Calculated results with some random noise added

| Formula | Space group | Case | Theory | Remark | Result |
|---|---|---|---|---|---|
| α-quartz GeO2 | P3121 | F on O's site next to F on O's site | approximate HSE06 | - | neutral binding energy 2.99 eV |
| 4H-SiC | - | B substituting for Si paired with C at a Si site | approximate HSE06 | - | 0/-1 level relative to the VBM 1.09 eV |
| diamond cubic Si | - | Zn occupying one Si site and substitutional Sb on the Si site side by side | approximate HSE06 | - | binding energy (positive if they attract) (Fermi level at mid-gap) 1.18 eV |
| monoclinic HfO2 | - | C_O-La_Hf complex | approximate HSE06 | - | energy of the -1/-2 transition above the valence band top 4.11 eV |
| zinc-blende GaAs | F-43m | C_As-V_As pair | approximate HSE06 | v_As can rearrange into a lower defect | binding energy with the Fermi level at mid-gap 0.39 eV |
| h-BN | P63/mmc | Al on the B sublattice as a nearest neighbour of a vacancy left by a missing N atom | approximate HSE06 | - | binding energy (positive if they attract) (Fermi level at the valence band's top) 2.59 eV |
| monoclinic ZrO2 | - | complex of substitutional Ta on the Zr site and the Al_Zr substitutional defect at nearest-neighbour separation | approximate HSE06 | - | equilibrium binding energy at the conduction band's bottom -0.06 eV |
| Y3Al5O12 | - | B atom at an interstitial site with charge +3, garnet | approximate HSE06 | - | migration barrier (in all three dimensions) 1.66 eV |